| Crystal | Symmetry | System | Functional | Remark | Result |
|---|---|---|---|---|---|
| Zr4FeIr5 | P4/mmm | - | ML-r2SCAN | - | ħω_p 4.57 eV |
| Ga4AsN3 | P-43m | Ga hopping between interstitial positions, ion charge: 3, path: the easiest | ML-HSE06 on a learned potential's paths | - | E_mig 0.97 eV |
| intermetallic Hf2V5Sc3 | P4/mmm | - | ML-r2SCAN | - | estimated energy gap 0.00 eV |
| ZnAl2Te3Se | P1 | - | ML-r²SCAN+rVV10 | - | mh* 0.64 m₀ |
| bilayer Cr | - | - | ML-r²SCAN+rVV10 | this method failed a lab check | W_sep 0.403 J m⁻² |
| BaxCa1−xZrO3 (x = 0.5)/YScxIn1−xO3 (x = 0.5) (substrate: LaGa0.25Sc0.75O3(001)) | - | - | an ML model of a dielectric-dependent hybrid with spin–orbit coupling | this method failed a lab check | valence band offset (Ba0.5Ca0.5ZrO3 relative to YSc0.5In0.5O3) -0.48 eV |
| promethium bismuth sulfide (Pm3Bi2S) | P-3m1 | (0001) facet | ML-r2SCAN | - | surface energy γ 0.99 J m⁻² |
| Mg3Cr4(PO4)6 | P-1 | - | ML-r²SCAN+U | - | mh* 12.3 m₀ |
| 1L-Bi2Te3 on a VSe2 electrode | - | - | ML-r²SCAN+rVV10 | - | unrelaxed W_sep 0.27 J m⁻² |
| cubic ZnS(110) covered by h-YInO3(11-20) | - | - | ML-r²SCAN+rVV10 with HSE06 band edges | - | valence band offset (YInO3 relative to ZnS) -1.34 eV |
| calcium dysprosium telluride (CaDy2Te4) | I-42d | - | ML-HSE06 | 4f levels left out | estimated energy gap 1.68 eV |
| PdGe3Rh4 | R-3m | - | ML-r2SCAN | - | ΔEf -0.43 eV/atom |
| CuFe2GeC2O4F12 | C2/c | absolute temperature 300 K | ML-r2SCAN | - | isotope-pure lattice thermal conductivity (LTC) 1.54 W m-1 K-1 |
| 1L-PbI2 on a Tl(10-10) electrode | - | - | ML-r²SCAN+rVV10 | - | unrelaxed W_sep 0.25 J m⁻² |
| lead yttrium indium sulfide (Pb2YInS5) | Cmc2_1 | - | ML-r²SCAN+rVV10 | - | shear modulus μ 21.4 GPa |
| magnesium mercury telluride (MgHg7Te8) | F-43m | Mg hopping between interstitial positions, ion charge: 2, path: the easiest | ML-HSE06 on a learned potential's paths | - | E_mig 0.67 eV |
| C2/c BiVO4(11-1) on P21/c ZrO2(11-1) | - | - | ML-r²SCAN+rVV10 with HSE06 band edges | - | valence band offset (BiVO4 relative to ZrO2) 0.63 eV |
| Hf–La–Zr–Y–O glass (16.1 at.% Hf, 8.8 at.% La, 8.8 at.% Zr, 1.4 at.% Y and 65 at.% O) | - | - | ML-r²SCAN+rVV10 | a learned potential made the glass | Young's modulus 121 GPa |
| magnesium tungsten nitride (Mg2WN3) | C2/c | (100) facet | an ML model of the study of adsorption in HSE06+D4 (starting from r²SCAN's structures) | - | HSE06+D4 adsorption energy of oxygen -0.14 eV |
| Sr(NH3)2Br2 | P2_1/c | - | ML-r²SCAN+rVV10 | - | estimated energy gap 4.88 eV |
| La–Si–O–N glass (23 at.% La, 14.7 at.% Si, 59.2 at.% O and 3.1 at.% N) | - | - | ML-r²SCAN with HSE06's shift | a learned potential made the glass; this method failed a lab check | estimated E_Tauc 5.15 eV |
| potassium rubidium tantalum selenide (KRb2TaSe4) | I-42m | - | ML-HSE06 | - | estimated energy gap 2.95 eV |
| Si–Sr–Zr–O glass (24.5 at.% Si, 8.3 at.% Sr, 3.2 at.% Zr and 63.9 at.% O) | - | - | ML-r²SCAN+rVV10 | a learned potential made the glass | volumetric mass density 3.12 g/cc |
| SrEu6O6N2 | Fm-3m | - | ML-r2SCAN | - | bulk modulus K 118 GPa |
| In0.5Ga0.5P/Al0.8125Ga0.1875As on GaAs(001) | - | - | ML-HSE06 with spin–orbit coupling | this method failed a lab check | valence band offset (In0.5Ga0.5P relative to Al0.8125Ga0.1875As) -0.02 eV |
| strontium neptunium oxide (Sr4Np6O19) | P-3m1 | (10-11) facet | ML-r2SCAN | - | surface energy γ 0.84 J m⁻² |
| niobium manganese carbide (Nb3Mn2C4) | P-3m1 | (0001) facet | ML-r2SCAN | - | electron work function 4.18 eV |
| intermetallic MgSnTl2 | I-42d | Si-for-Sn substitution | ML-DD-RSH-CAM | further charges may be stable | charge-state transition level (-1/0) referenced to the VBM 0.57 eV |
| Sn(100) on BN(110) (zinc blende structure) | - | - | ML-r²SCAN+rVV10 with HSE06 band edges | - | Schottky barrier Φn 2.29 eV |
| bilayer VCl2 | - | - | ML-r²SCAN+rVV10 | this method failed a lab check | W_sep 0.203 J m⁻² |
| Zr–W–Sr–Sn–O glass (11.1 at.% Zr, 8.9 at.% W, 7.2 at.% Sr, 5.6 at.% Sn and 67.2 at.% O) | - | - | ML-r²SCAN+rVV10 | a learned potential made the glass | volumetric mass density 5.70 g/cc |
| In0.125Al0.125Ga0.75As/In0.8125Ga0.1875As0.5P0.5 on GaAs(001) | - | - | ML-HSE06 with spin–orbit coupling | this method failed a lab check | valence band offset (In0.125Al0.125Ga0.75As relative to In0.8125Ga0.1875As0.5P0.5) -0.01 eV |